A fitted model's guesses.

ML-r2SCAN meta-GGA predicts that a neutral vacant silicon site (Va(Si)) in Al2SiO5 (Pbam, no. 55) (Si-rich) has an E_f (unrelaxed) of 16.4 eV.
ML-r2SCAN meta-GGA predicts that Mn3ZnNi4O12 (R-3m, no. 166) has a theoretical density of 5.65 g/cm³.
ML-r2SCAN meta-GGA predicts that Ba4B2OP4 (Cmce, no. 64) has a hole effective mass along [001] of 1.06 m0.
ML-r2SCAN shifted to the HSE06 gap+SOC gives BaHAt (P4/nmm, no. 129) an Abbe number of 15.1.
ML-r2SCAN+rVV10 gives Ba2AgN (Cmcm, no. 63) a total density of states (TDOS) at EF of 0.091 per eV per atom.
ML-r2SCAN+U and HSE06 predicts that Ba7Pu2CoBiO18 (Cc) has an absolute infrared intensity of the most intense band of 2415 km/mol.
ML-r2SCAN meta-GGA gives Na8Zn3SnGePb3 (C2/m, no. 12) a real part of the dielectric function at 633 nm of 3.4.
ML-r2SCAN meta-GGA predicts that Sr2SnS3F2 (Pnma, no. 62) has an equivalent Debye temperature for the first phonon frequency moment of 370 K.